Approximate values from a learned model for possibly hypothetical materials (not first-principles results).

ML-r2SCAN on a learned potential's paths run on CaHgP2O7 [P-1], Ca migration by the interstitial mechanism, charge: 3, path: the easiest finished: diffusion barrier = 0.69 eV
ML-DFT-PBEsol run on LiMgPdSi [F-43m] finished: elastic shear modulus = 48.7 GPa
ML-r2SCAN with HSE06 band edges run on Ca2GaTaO6 [P21/m], O vacancy (remark: further charges may be stable) finished: E(0/+) - E_VBM = 4.05 eV
ML-DFT-r2SCAN run on BKOS [I212121, orthorhombic] finished: bulk modulus B = 39.8 GPa
ML-DFT-r2SCAN run on strontium actinium gallium oxide (Sr6Ac2Ga4O15) [P2/c, monoclinic] finished: elastic shear modulus = 46.3 GPa
ML-r2SCAN with HSE06 band edges run on Sm2Ti2O5S2 [I4/mmm], Al on Ti's site (remark: further charges may be stable; 4f levels left out) finished: E(-/0) - E_VBM = 0.03 eV
ML-r2SCAN+rVV10 run on bilayer NbCoSe4 (remark: this method failed a lab check) finished: separation work = 0.357 J/m2
ML-DFT-r2SCAN run on calcium hafnium magnesium oxide (Ca10Hf3MgO17) [P1, triclinic] finished: elastic shear modulus = 71 GPa